Machine-learning estimates, not calculations

Ia-3 La2O3 (110) on top of Fd-3m Si (110) was studied in ML-r2SCAN+rVV10, where its work of separation (WoS) equals 1.91 J/m2.
Im-3m Na (110) on top of Pnma FeB (110) was studied in ML-r2SCAN+rVV10, where its work of separation (WoS) equals 1.29 J/m2.